Estimates from a network trained on simulations.

Na2CdCl4 (I-4, #82) by ML-r2SCAN + SOC -> energy separation of the spin-split conduction bands 0.0 meV
Mg2PdCl8 (C2/m) by ML-r2SCAN + SOC -> energy separation of the spin-split conduction bands 0.0 meV
Ba2LuNpO6 (Fm-3m, #225) by ML-r2SCAN + SOC -> energy separation of the spin-split conduction bands 0.0 meV
CaAu2F8 (I422, #97) by ML-r2SCAN + SOC -> energy separation of the spin-split conduction bands 0.2 meV
ordered Rb0.4K0.6Br (C2/m, #12) by ML-r2SCAN + SOC -> energy separation of the spin-split conduction bands 0.0 meV
KNa2Ag3P2 (R-3m, #166) by ML-r2SCAN + SOC -> energy separation of the spin-split conduction bands 0.0 meV
KLi2PS4 (I-42m, #121) by ML-r2SCAN + SOC -> energy separation of the spin-split conduction bands 0.0 meV
TiGeO4 (C2/m) by ML-r2SCAN + SOC -> energy separation of the spin-split conduction bands 0.0 meV
Ruddlesden–Popper Cs3Cd2Cl7 by ML-r2SCAN + SOC -> energy separation of the spin-split conduction bands 0.0 meV
Ti2O3F2 (Immm) by ML-r2SCAN + SOC -> energy separation of the spin-split conduction bands 0.0 meV
Tl2Ag2NpS4 (C2/m) by ML-r2SCAN + SOC -> energy separation of the spin-split conduction bands 0.0 meV
CH2ON4 (P4_12_12, #92) by ML-r2SCAN + SOC -> energy separation of the spin-split conduction bands 0.0 meV
Cs2Cu2AgGeCl7 (I222, #23) by ML-r2SCAN + SOC -> energy separation of the spin-split conduction bands 2.7 meV
C14H13AuClN3 (P-1, #2) by ML-r2SCAN + SOC -> energy separation of the spin-split conduction bands 0.0 meV
F3Cl (Cmc21) by ML-r2SCAN + SOC -> energy separation of the spin-split conduction bands 0.2 meV
GdTeI (C2/m, #12) by ML-r2SCAN + SOC -> energy separation of the spin-split conduction bands 0.0 meV